Surrogate-model predictions for real and hypothetical materials

With ML-r²SCAN+rVV10, quasi-harmonic to first order, we obtain for Bi6 Ni1 Sb2 Te3 (P6_3/mmc) an average linear CTE at 300 K (r2SCAN) of 14 ×10⁻⁶ K⁻¹.
With ML-r²SCAN, quasi-harmonic to first order, we obtain for Be1 O1 Se1 Zn1 (F-43m) an average linear CTE at 300 K (r2SCAN) of 8 ×10⁻⁶ K⁻¹.
With ML-r²SCAN, quasi-harmonic to first order, we obtain for Ir1 Mn1 Si1 (Pnma) an average linear CTE at 300 K (r2SCAN) of 9 ×10⁻⁶ K⁻¹.
With ML-r²SCAN, quasi-harmonic to first order, we obtain for Mg1 Ni1 O4 Sn1 (Imma) an average linear CTE at 300 K (r2SCAN) of 6 ×10⁻⁶ K⁻¹.
Calculations on Bi1 Cl1 Mo1 O4 (P2_1/m) with ML-r²SCAN, quasi-harmonic to first order yield an average linear CTE at 300 K (r2SCAN) of 17 ×10⁻⁶ K⁻¹.
With ML-r²SCAN, quasi-harmonic to first order, we obtain for HfSc3B8 (P6/mmm) an average linear CTE at 300 K (r2SCAN) of 6 ×10⁻⁶ K⁻¹.
With ML-r2SCAN meta-GGA, we obtain for Ba2 Cu1 Si3 (Cmmm) an α_V/3 at 300 K of 13 ×10⁻⁶ K⁻¹.
With ML-r2SCAN meta-GGA, we obtain for CoMn2N2 (I4/mmm) an α_V/3 at 300 K of 10 ×10⁻⁶ K⁻¹.
Calculations on Mn3Mg (P-4m2) with ML-r2SCAN meta-GGA yield an α_V/3 at 300 K of 17 ×10⁻⁶ K⁻¹.
Calculations on Ba6 Mn3 O24 Ti6 V1 (P-1) with ML-r²SCAN, quasi-harmonic to first order yield an average linear CTE at 300 K (r2SCAN) of 11 ×10⁻⁶ K⁻¹.
Calculations on Li2ZnCo3Ni6 (Fm-3m) with ML-r2SCAN meta-GGA yield an α_V/3 at 300 K of 14 ×10⁻⁶ K⁻¹.
Calculations on Co2Si2O7 (P2/m) with ML-r²SCAN, quasi-harmonic to first order yield an average linear CTE at 300 K (r2SCAN) of 5 ×10⁻⁶ K⁻¹.